ML-r²SCAN gives Zr$_{6}$InSiS$_{12}$ (space group Cmmm) a luminous transmittance of a 10 nm thick film of 57.7 %.
ML-r2SCAN+rVV10 gives DyHCl$_{2}$ (space group P2$_{1}$2$_{1}$2$_{1}$) a ⟨ω$_{ph}$⟩ of 380 cm^-1.
ML-r²SCAN gives Sr$_{2}$Pt$_{2}$La$_{2}$OF$_{2}$ (space group I4/mmm) a cohesive energy per atom with spin-orbit coupling (SOC) of 5.48 eV/atom.
ML-r2SCAN shifted to the HSE06 gap gives Be$_{2}$Sn$_{2}$As$_{3}$P (space group C2) a real part of the complex refractive index at 589 nm of 3.86.